- AgPSe in Pnma, (011) surface: ML-r2SCAN+rVV10 surface formation energy 0.42 J m⁻²